To the reader: each result here is what a machine-learned model estimates the named functional would give, not a calculation or measurement. Some random noise has been added.

For the interface segregation energy (lowest-energy interface site minus semiconductor bulk site) of one B atom in an interstitial position at the interface of Er5Si3 on Ge(111) (remark: an idealized interface), estimated r2SCAN yields about -3.2 eV.
Evaluating the interfacial segregation energy for Ir on Si(111) with F at an interstitial site at the interface (remark: an idealized interface) with estimated r2SCAN gives -1.55 eV.
The value we adopt for the estimated r2SCAN segregation energy per dopant atom of Cu at an interstitial site located at the Si(110)/TiAl2 boundary (remark: an idealized interface) is -1.6 eV.
For the interfacial segregation energy of a single C interstitial placed at the VGe2 (CrSi2 type)-on-Si(111) interface (remark: an idealized interface), estimated r2SCAN yields -2.5 eV.
At the estimated r2SCAN level, the segregation energy per dopant atom for Ga occupying one Si site at the Si3Ge(001) face beneath a layer of amorphous Al2O3 (remark: an idealized interface; a learned potential made the glass) is 0.1 eV.
For the dopant segregation energy (positive if the dopant prefers the semiconductor interior to every interface site) for B at an interstitial site at the boundary between Ge(001) and a film of WSi2 (remark: an idealized interface), the estimated r2SCAN value is -2.8 eV.
Estimated r2SCAN | the Ca2In/Ge(110) heterointerface hosting Si on the Ge sublattice (remark: an idealized interface) | best-site segregation energy (interface minus semiconductor interior) | about 0.3 eV
System: an interface between BaSi (relaxed from COD 2311051) and Ge(111) containing an extra Au atom between lattice sites (remark: an idealized interface); functional: estimated r2SCAN; segregation energy (negative when the best interface site is more stable than a site inside the semiconductor): -3.0 eV.
The estimated r2SCAN functional places the bulk-to-interface transfer energy (dopant energy at the best interface site minus that in the semiconductor) for In on a host lattice site at the boundary between SiGe(001) and a film of LuSi (remark: an idealized interface) at -1.0 eV.
In this work, the segregation energy (negative when the best interface site is more stable than a site inside the semiconductor) for an interface between NiB and Si(110) containing a single Ga atom replacing Si (remark: an idealized interface) at the estimated r2SCAN level is -0.8 eV.
For a system consisting of a substitutional Zn atom at the boundary between Si(001) and a film of Hf2Ni (relaxed from COD 1524523) (remark: an idealized interface), the estimated r2SCAN dopant segregation energy (best interface site relative to the semiconductor interior, negative if the interface is preferred) is -2.3 eV.
With estimated r2SCAN, the dopant segregation energy for an extra Ni atom between lattice sites at the junction of PtGe (MnP type) and Si(001) (remark: an idealized interface) is -0.9 eV.
For a system consisting of WSi2 (MoSi2 type) on Ge(110) with a single C interstitial at the interface (remark: an idealized interface), the estimated r2SCAN minimum segregation energy (interface minus semiconductor interior, at the most favourable site) is -2.9 eV.
For an interstitial O atom at the interface of Bi on SiGe(001) (remark: an idealized interface), we find the estimated r2SCAN interface segregation energy (lowest-energy interface site minus semiconductor bulk site) to be -0.43 eV.
In the estimated r2SCAN description of F at an interstitial site at the buried interface of YNi (relaxed from COD 2106095)-covered Si(001) (remark: an idealized interface), the interface segregation energy is -2.4 eV.
The estimated r2SCAN prediction for the dopant segregation energy (positive if the dopant prefers the semiconductor interior to every interface site) of one N atom in place of a host Si atom at the buried interface of amorphous ErLaO3-covered Si(001) (remark: an idealized interface; a learned potential made the glass) is -1.7 eV.
The estimated r2SCAN functional places the interface segregation energy (referenced to the dopant inside the semiconductor, negative if the best interface site attracts it) for the F interstitial at the buried interface of WNi4-covered Si(111) (remark: an idealized interface) at -1.3 eV.
